Within ML-r2SCAN+rVV10 with HSE06 band edges, monolayer SnS contacted by Sc(0001) (remark: this method failed a lab check) is found to have an n-type barrier height of 0.9 eV.
Within ML-r2SCAN+rVV10 with HSE06 band edges, monolayer MoSi₂N₄ contacted by TiTe₂ (remark: this method failed a lab check) is found to have an n-type barrier height of 1.4 eV.